Surrogate-model predictions

We ran ML-predicted HSE06 on a substitutional gallium impurity at the aluminum site adjacent to a substitutional phosphorus impurity at the aluminum site in sapphire (alumina) (remark: shallow levels aren't counted) and found that its (-2/-4) level relative to the valence band maximum is 7.36 eV.